Estimated by a model fitted to DFT

trigonal BaZnO2(0001) on orthorhombic MgNb2O6(100)
functional: ML-r2SCAN+rVV10
work of separation: 1.9 J/m²

TaN(10-11) (P-6m2) on cubic Li(111)
functional: ML-r2SCAN+rVV10
work of separation: 2.2 J/m²

Pm-3m YbHg(111) on Pm-3m HoHg(100)
functional: ML-r2SCAN+rVV10
work of separation: 2.4 J/m²

trigonal SnSe2(0001) on orthorhombic Ca2GeO4(100)
functional: ML-r2SCAN+rVV10
work of separation: 0.4 J/m²

P4/mmm NbRu(111) on Pnma GeSe(100)
functional: ML-r2SCAN+rVV10
remark: this method failed a lab check: work of separation
work of separation: 2.8 J/m²

monoclinic NbTe2(10-1) on cubic TmTl(110)
functional: ML-r2SCAN+rVV10
work of separation: 1.2 J/m²

tetragonal Hf2Ge(101) on tetragonal WB(001)
functional: ML-r2SCAN+rVV10
work of separation: 3.6 J/m²

orthorhombic FeAl3Si2(100) on tetragonal ZrSiO4(110)
functional: ML-r2SCAN+rVV10
remark: this method failed a lab check: work of separation
work of separation: 1.3 J/m²

Fd-3m MgCu2(111) on Cmcm CrB(021)
functional: ML-r2SCAN+rVV10
work of separation: 4.7 J/m²

tetragonal Nb3Si2(100) on tetragonal BaMoO4(101)
functional: ML-r2SCAN+rVV10
remark: this method failed a lab check: work of separation
work of separation: 1.6 J/m²

cubic BaTe(100) on orthorhombic ZnO2H2(001)
functional: ML-r2SCAN+rVV10
work of separation: 1.2 J/m²

hexagonal Mg(10-10) on monoclinic Ba3P14(010)
functional: ML-r2SCAN+rVV10
remark: this method failed a lab check: work of separation
work of separation: 0.6 J/m²